Surrogate-model predictions for materials that may not exist:

We ran ML-r²SCAN on Y3Ag4Ga2 (C2/m) and found that its reflectivity (550 nm) is 55.3 %.
When BiNaSr2N (P4/mmm) is calculated with ML-r²SCAN+rVV10, the reflectivity (550 nm) is 17.1 %.
We ran ML-r²SCAN on CuRhNiHf (Pmmm) and found that its reflectivity (550 nm) is 62.2 %.
We ran ML-r²SCAN on InPt2Ba2 (Immm) and found that its reflectivity (550 nm) is 45.8 %.
When CrCo5Ge (R-3m) is calculated with ML-r²SCAN, the reflectivity (550 nm) is 62.9 %.
We ran ML-r²SCAN on CoFe2Zn2DyBa3 (Cm) and found that its reflectivity (550 nm) is 50.8 %.
When Mo3V5Se6O2 (C2/m) is calculated with ML-r²SCAN, the reflectivity (550 nm) is 42.3 %.
We ran ML-r²SCAN on Al2Pt2Pd (R-3m) and found that its reflectivity (550 nm) is 58.9 %.